monoclinic KH₄B₅C₂O₈ (P2₁), (101) surface; ML-r²SCAN; surface energy σ: 0.3 J/m2
Mg2Cu3Ga (R-3m), (10-11) surface; ML-r²SCAN; work function Φ: 3.6 eV